Ag<sub>6</sub>SeSCl<sub>2</sub> (001) surface [P1] | ML-r2SCAN | ionization potential: 6.02 eV
NaSbO<sub>3</sub>/KTa<sub>0.25</sub>Nb<sub>0.75</sub>O<sub>3</sub> heterojunction, coherently strained to (001)-oriented SrTiO<sub>3</sub> | an ML model of a dielectric-dependent hybrid + spin-orbit coupling (remark: this method failed a lab check) | electron barrier from the first layer into the second: 0.47 eV
SrPd<sub>2</sub>InGa [P4/nmm] | ML-r2SCAN | plasma frequency: 4.99 eV
Zr<sub>3</sub>Ge<sub>3</sub>Sb<sub>4</sub>Te<sub>3</sub>Ir<sub>3</sub>Pd<sub>3</sub> [P1] | ML-HSE06 | predicted band gap: 0.00 eV
double-layer Ti<sub>5</sub>P<sub>2</sub>Te<sub>4</sub> | ML-r²SCAN+rVV10 (remark: this method failed a lab check) | work of separation: 0.379 J/m²
Mg<sub>5</sub>V<sub>4</sub>Cd<sub>2</sub>O<sub>17</sub> [Cmce] | ML-r2SCAN | shear modulus: 59 GPa
FrK2Ag3Sb2 [R-3m] | ML-r²SCAN+rVV10 | electron effective mass: 0.28 m_e
Co<sub>3</sub>B<sub>2</sub> (310) surface [P4/mbm] | ML-r2SCAN | adsorption energy of F by r2SCAN: -1.01 eV
Ir<sub>2</sub>Al<sub>2</sub>Si (0001) surface [P-3m1] | ML-r2SCAN | surface energy: 1.68 J/m2
TmAu<sub>3</sub>O<sub>6</sub> [P-3] | ML-HSE06 | formation energy: -0.94 eV/atom
TaIr<sub>6</sub>InB (110) surface [F-43m] | ML-r2SCAN | work function: 4.73 eV
Ca<sub>3</sub>(AsO<sub>4</sub>)<sub>2</sub> [R-3m] | ML-r²SCAN+rVV10 | bulk modulus: 111 GPa
TiSi<sub>2</sub>(001) [Fddd]/cubic K<sub>2</sub>Se(111) interface | ML-r²SCAN+rVV10 (remark: this method failed a lab check) | work of separation: 0.43 J/m²
Rb2InAlTe4 [I-4] | ML-r²SCAN+rVV10 | electron effective mass: 0.43 m_e
Co8RuS8 [Fm-3m], (110) surface | ML-r2SCAN | surface energy: 1.20 J/m2
largely disordered Os3Ca on amorphous ZrO2 | ML-r2SCAN (remark: a learned potential made the glass) | unrelaxed work of separation: 3.86 J/m²